Surrogate-model predictions

{"formula": "InGaAs2", "sg": "P-4m2", "case": "I on the As site paired with a As vacancy carrying total charge +3, ordered zinc-blende", "xc": "surrogate HSE06", "long-range migration barrier [eV]": 2.52}
{"formula": "LaAlO3", "sg": "R-3c", "case": "Ta atom at an interstitial site in the +5 charge state, rhombohedral", "xc": "ML-estimated HSE06", "migration barrier [eV]": 3.4}
{"formula": "ZrO2", "case": "Al substituting Zr and migrating via a Zr vacancy [-5], monoclinic", "xc": "ML-HSE06", "migration energy [eV]": 2.3}
{"formula": "AlN", "sg": "P63mc", "case": "interstitial Ag atoms [0], wurtzite", "xc": "ML-r2SCAN", "hopping barrier for long-range diffusion [eV]": 0.63}
{"formula": "wurtzite ZnO", "case": "interstitial Si carrying total charge +2", "xc": "ML-estimated r2SCAN", "migration barrier [eV]": 1.07}
{"formula": "hcp Ti", "case": "P_Ti-V_Ti pair", "xc": "ML-estimated r2SCAN", "migration barrier [eV]": 1.24}
{"formula": "Al2O3", "sg": "R-3c", "case": "-1 state of P(O) diffusing via V(O), corundum", "xc": "ML-r2SCAN", "kinetic barrier to long-range diffusion [eV]": 4.89}
{"formula": "HfSiO4", "case": "P in interstitial configuration with charge +1, zircon-type", "xc": "ML-predicted HSE06", "rate-limiting migration barrier [eV]": 1.26}
{"formula": "Y2O3", "case": "Te substituting O and migrating via a O vacancy in the +2 charge state, bixbyite", "xc": "ML-r2SCAN", "rate-limiting migration barrier [eV]": 2.23}
{"formula": "ZnSe", "sg": "F-43m", "case": "W on interstitial sites carrying total charge +4, zinc-blende", "xc": "ML-estimated r2SCAN", "kinetic barrier to long-range diffusion [eV]": 1.48}
{"formula": "wurtzite BeO", "case": "Sb(i) [+3]", "xc": "surrogate r2SCAN", "hopping barrier for long-range diffusion [eV]": 2.62}
{"formula": "Ni", "sg": "Fm-3m", "case": "vacancy-mediated C_Ni (V_Ni partner), fcc", "xc": "ML-estimated r2SCAN", "hopping barrier for long-range diffusion [eV]": 1.35}
{"formula": "GeO2", "sg": "P42/mnm", "case": "migration of interstitial S, rutile, charge +4", "xc": "surrogate r2SCAN", "rate-limiting migration barrier [eV]": 2.19}
{"formula": "zinc-blende CdTe", "case": "+2 state of W_Cd bound to a nearest-neighbour Cd vacancy", "xc": "estimated HSE06", "migration energy [eV]": 1.84}
{"formula": "HfO2", "case": "interstitial Co atom with charge +1, monoclinic", "xc": "surrogate r2SCAN", "activation energy for migration [eV]": 3.01}
{"formula": "WSe2", "sg": "P63/mmc", "case": "Cr migration by the interstitial mechanism, bulk 2H, charge +2", "xc": "ML-predicted r2SCAN", "migration barrier [eV]": 0.95}
{"formula": "SiC", "sg": "F-43m", "case": "0 state of I interstitial, 3C", "xc": "surrogate r2SCAN", "energy barrier for diffusion (excluding formation) [eV]": 1.3}
{"formula": "Ga2O3", "case": "vacancy-mediated Nb_Ga (V_Ga partner) with charge -1, β-phase", "xc": "ML-estimated r2SCAN", "long-range migration barrier [eV]": 2.62}
{"formula": "zinc-blende ZnS", "case": "Nb on interstitial sites [+4]", "xc": "ML-predicted r2SCAN", "migration enthalpy [eV]": 1.74}
{"formula": "Hf0.5Zr0.5O2 in hafnia's polar orthorhombic form, with Hf and Zr in alternate (001) planes", "case": "interstitially diffusing Ta in the +5 charge state", "xc": "estimated HSE06", "migration barrier [eV]": 2.58}
{"formula": "TiSi2", "sg": "Fddd", "case": "vacancy-mediated Zr diffusion, C54, on Si's site, paired with a vacancy of Si", "xc": "ML-estimated r2SCAN", "activation energy for migration [eV]": 1.53}
{"formula": "BN", "sg": "P63/mmc", "case": "migration of interstitial Cr, hexagonal, charge +3", "xc": "estimated HSE06", "long-range migration barrier [eV]": 0.97}
{"formula": "GaN", "sg": "P63mc", "case": "Nb(i) carrying total charge +4, wurtzite", "xc": "estimated r2SCAN", "migration enthalpy [eV]": 1.79}
{"formula": "AlAs", "sg": "F-43m", "case": "Ta interstitial with charge +1, zinc-blende", "xc": "ML-r2SCAN", "hopping barrier for long-range diffusion [eV]": 1.7}